Properties predicted by machine learning for possibly hypothetical materials

CaMoO4(110) (C2/m), from the bulk band edges by ML-r²SCAN => ionization potential (IP) 7.00 eV
Cr(110)/rutile-type GeO2(101) by ML-r2SCAN+rVV10 (remark: this method failed a lab check) => work of separation 3.24 J m⁻²
AlGaAs2(001) [zincblende (100)] contacted by V2AlC(0001) by ML-r2SCAN+rVV10 with HSE06 band edges (remark: this method failed a lab check) => n-SBH 0.94 eV
junction between β-Bi2O3 and β-AlGa0.75In0.25O3 on β-Al0.25Ga1.75O3(−201) by an ML model of a dielectric-dependent hybrid+SOC (remark: this method failed a lab check) => conduction band lineup (β-AlIn0.25Ga0.75O3 measured from β-Bi2O3) 1.43 eV